Learned estimates of DFT results for known or invented materials.

- amorphous Al–Ge–Se–S (17 at.% Al, 49 at.% Ge, 22 at.% Se and 12 at.% S): an ML model of a learned potential mass density 4.1 g/cm³
- amorphous Si-Sr-O-N (cation ratio Si:Sr = 99:1, N/(N+O) = 0.23): an ML model of a learned potential mass density 2.5 g/cm³
- amorphous gallium yttrium oxide (Y/(Ga+Y) = 0.42): an ML model of a learned potential mass density 4.7 g/cm³
- amorphous Ga–Te (42 at.% Ga and 58 at.% Te): an ML model of a learned potential mass density 5.1 g/cm³
- amorphous Ge–Sb–Se (23 at.% Ge, 51 at.% Sb and 26 at.% Se): an ML model of a learned potential mass density 5.5 g/cm³
- amorphous As45Ge10Se45: an ML model of a learned potential mass density 4.3 g/cm³
- amorphous AlSiScOx (Al:Si:Sc = 46:30:24): an ML model of a learned potential mass density 2.9 g/cm³
- amorphous Si–As–Se–S (10 at.% Si, 38 at.% As, 36 at.% Se and 16 at.% S): an ML model of a learned potential mass density 3.6 g/cm³
- amorphous Te76Al15Sc9 oxynitride with 30% N: an ML model of a learned potential mass density 4.6 g/cm³
- amorphous Si63La37 oxide: an ML model of a learned potential mass density 3.9 g/cm³
- amorphous Ge–As–Se (24 at.% Ge, 28 at.% As and 48 at.% Se): an ML model of a learned potential mass density 4.3 g/cm³
- amorphous TiSiYOx (Ti:Si:Y = 51:36:13): an ML model of a learned potential mass density 3.6 g/cm³